# A fitted model's guesses for materials that may not exist

When SrCu2ThS4 [C2/m] is calculated with ML-DFT (r2SCAN), the mean phonon frequency is 172 cm-1.